monoclinic AgSeCN (11$\bar{1}$) (space group C2/c), from the bulk band edges
functional: ML-r2SCAN meta-GGA
valence band maximum below the vacuum level: 5.68 eV

orthorhombic PbSnSe$_{3}$ (001) (space group Pnma), from the bulk band edges
functional: ML-HSE06 hybrid DFT
valence band maximum below the vacuum level: 5.48 eV

Sc2Se2S (space group C2/m), (10-1) surface, from the bulk band edges
functional: ML-HSE06 hybrid DFT
valence band maximum below the vacuum level: 5.81 eV

trigonal SrCaMg$_{4}$W$_{2}$N$_{8}$ (01$\bar{1}$2) (space group P3), from the bulk band edges
functional: ML-HSE06 hybrid DFT
valence band maximum below the vacuum level: 4.86 eV

orthorhombic BaTiO$_{3}$ (121) (space group Imma), from the bulk band edges
functional: ML-HSE06 hybrid DFT
valence band maximum below the vacuum level: 6.84 eV

rhombohedral Ca$_{3}$FeMnO$_{6}$ (11$\bar{2}$0) (space group R$\bar{3}$c), from the bulk band edges
functional: ML-HSE06 hybrid DFT
valence band maximum below the vacuum level: 3.95 eV

CdZnSe2 (space group R3m), (11-20) surface, from the bulk band edges
functional: ML-HSE06 hybrid DFT
valence band maximum below the vacuum level: 6.13 eV

Ca2ZrO4 (space group Pbam), (201) surface, from the bulk band edges
functional: ML-HSE06 hybrid DFT
valence band maximum below the vacuum level: 5.86 eV